Machine-learning estimates for possibly hypothetical materials

With ML-r2SCAN meta-GGA, we obtain for paired Y-on-Cd and Cd-on-Y antisites in yttrium cadmium phosphide (Y6Cd23P) (No. 225) (charge: 0) a formation energy of a close antisite pair of 1.80 eV.